Estimates, from a fitted model

For each compound: ML-estimated Poisson ratio; ML-estimated bulk modulus K [GPa]; ML-estimated formation enthalpy [eV/atom]; ML-estimated atomic volume Ω [Å³]
Pr2HoNbO7: 0.27 130 -3.58 13.96
CrCoO3: 0.32 170 -1.82 9.87
Ta₂Rh₃C₂S₃: 0.32 170 -0.56 14.45
Na₄TeC₃O₁₁: 0.29 44 -1.73 11.95
MoC₀.₈₉₁N₀.₀₉₉: 0.25 340 -0.20 10.54
Sn₀.₇₅Hf₀.₂₅O₂: 0.29 210 -2.45 11.90
YbMnSn: 0.23 56 -0.49 23.3
Mn₀.₆Hf₀.₄N₀.₉₄: 0.25 180 -1.18 11.03